A fitted model's guesses for possibly hypothetical materials

Task: estimate the ML-r2SCAN result for the (11-2) surface of Ba3FeNb2O9 (space group C2/m, No. 12).
Answer: ionization energy 3.07 eV

Task: estimate the ML-r2SCAN result for the (11-23) surface of LaNa3Te3 (space group R-3).
Answer: ionization energy 4.84 eV

Q: What does ML-r2SCAN+D4 give for the (010) surface of AsPSe3 (space group Pnn2, No. 34)?
A: The ionization energy is 5.57 eV.

Task: estimate the ML-r2SCAN result for the (100) surface of AcCuAsH (space group P21/c, No. 14).
Answer: ionization energy 3.55 eV